{"compound": "As₂BeSn", "space_group": "No. 115", "method": "ML-r2SCAN+rVV10", "constant-volume specific heat capacity at 298 K [kJ/(kg K)]": 0.313}